Surrogate-model predictions

formula, method, remark, work of separation [J m-2]
Bi2O2Se(112)/Ge(111), ML-estimated r2SCAN+rVV10, -, 0.99
Fd-3m MgSc2S4(100) on I41/a SrMoO4(001), ML-estimated r2SCAN+rVV10, -, 0.85
V2AlC(0001)/YN(100), ML-estimated r2SCAN+rVV10, this method failed a lab check: work of separation, 2.1
Pnma SrNbO3(010) on Cmc21 SrBi2Ta2O9(100), ML-estimated r2SCAN+rVV10, this method failed a lab check: work of separation, 3.21